Values estimated by a neural network.

ML-r2SCAN+rVV10 with HSE06 band edges gives tetragonal MgF₂(101) deposited on orthorhombic InI(010) a valence band offset of MgF₂ with respect to InI of -5.9 eV. ML-r²SCAN gives Ge2AlNi2 (I41/amd) a shear elastic modulus of 52 GPa. ML-r²SCAN predicts that YRh5 on α-Ga2O3(0001) has an interface energy per unit area of -0.5 J/m^2. ML-r2SCAN+rVV10 predicts that amorphous 36.1Al₂O₃-31.9Ta₂O₅-31.9GeO₂ (mol%) (remark: a learned potential made the glass) has a formation energy relative to the pure elements of -2.8 eV per atom. ML-r²SCAN predicts that the Cu₄Sn₁₃ (010) surface (C2/m, no. 12) has a work function Φ of 4.3 eV. ML-r²SCAN gives Ba₂TlGe₂ (P4/mbm, no. 127) a formation energy of -0.6 eV per atom. ML-r2SCAN+rVV10 gives amorphous 61.7SnO₂-14.3Ga₂O₃-13.7MgO-10.3ZnO (mol%) (remark: a learned potential made the glass) a formation energy relative to the pure elements of -1.9 eV per atom. ML-r2SCAN+rVV10 gives BaPtF₄ (2L) (remark: this method failed a lab check) a work of separation W_sep of 0.35 J/m^2.